## orthorhombic BaAu2P4(001)/eulytite-type Bi4Ge3O12(100), coincidence cell 2
ML-r2SCAN+rVV10 results
remark: this method failed a lab check
separation work: 1.18 J/m^2

## Fm-3m Au(111) on C2/c Ta2O5(100), fit 3
ML-r2SCAN+rVV10 results
remark: this method failed a lab check
separation work: 0.61 J/m^2